These calculated values have been blurred a little, so none is exact

| formula | space group | system | method | remark | binding energy (positive if they attract) (C_Al(+1) + v_O(0) → C_Al–v_O(+1)) [eV] |
|---|---|---|---|---|---|
| α-aluminum oxide | R-3c | carbon–vacancy defect pair (C_Al–V_O) | approximate DFT-HSE06 | C_Al–v_O can rearrange into a lower defect | 1.89 |